Estimated by a model fitted to DFT

With estimated HSE06, we obtain for N on O's site next to Si on O's site in zincite (ZnO) (remark: shallow levels aren't counted) a charge transition level (+3/+1) below the conduction band minimum of 1.42 eV.
With ML-HSE06, we obtain for a nearest-neighbor pair of a Fe_i interstitial and an extra, interstitial cobalt atom in β-Ga2O3 (remark: shallow levels aren't counted) a +3/+2 transition level relative to the CBM (downward) of 1.98 eV.
Calculations on S on the O site paired with Zn replacing an In atom in bixbyite In2O3 with estimated HSE06 (remark: shallow levels aren't counted) yield a transition level below conduction band (+3/+1) of 1.18 eV.
Calculations on the first-neighbour pair formed by the Lu-on-Hf substitution and substitutional C on the Hf site in monoclinic HfO2 with surrogate HSE06 (remark: shallow levels aren't counted) yield an energy of the +1/0 transition below the conduction band bottom of 4.98 eV.
Calculations on S on C's site next to interstitial Mn in diamond with ML-estimated HSE06 (remark: shallow levels aren't counted) yield a +3/+2 transition level relative to the CBM (downward) of 4.66 eV.
Calculations on Se substituting for O next to Ti in place of one Ga atom in InGaZnO4 (P2/m) (an ordered alloy) with ML-predicted HSE06 (remark: shallow levels aren't counted) yield a ε(+3/+1) measured down from the conduction band edge of 2.44 eV.
With ML-HSE06, we obtain for La on Zr's site next to Zn on Zr's site in baddeleyite (ZrO2) (remark: shallow levels aren't counted) a +1/0 thermodynamic level below the CBM of 4.85 eV.
With ML-HSE06, we obtain for a vacancy left by a missing N atom adjacent to F at an interstitial site in bulk hexagonal BN (remark: shallow levels aren't counted) a ε(0/-1) measured down from the conduction band edge of 0.64 eV.